1. ZrTi2N3 (P63/mmc), neutral N vacancy (V_N), at the N-rich extreme: ML-r2SCAN formation energy 3.08 eV
2. SrSiAs2 (C2), neutral Sr vacancy (V_Sr), at the Sr-rich extreme: ML-r2SCAN+rVV10 formation energy 4.61 eV
3. Bi2Ni2O7 (Imma), neutral Bi vacancy (V_Bi), at the Bi-rich extreme: ML-r2SCAN formation energy 6.55 eV
4. Cu3YBa2O6F (Pmmm), neutral Ba vacancy (V_Ba), at the Ba-rich extreme: ML-r2SCAN formation energy 6.99 eV